Estimates, from a fitted model

Columns: ML-estimated electrical resistivity [μΩ cm]; ML-estimated atomic volume [Å^3]
PrCrAsO 2311 17.78
Au$_{2}$Ge 39.8 17.47
Zr$_{4}$Mg$_{2}$O 62 19.22
ErNi₄Sb₁₂ 81 22.5
ZnAg$_{2}$ 3.60 16.12
ZnIn 7.8 20.3
Ca$_{2}$Te$_{2}$P$_{5}$Pt$_{7}$ 93 18.68
Au$_{3}$B 27.3 14.70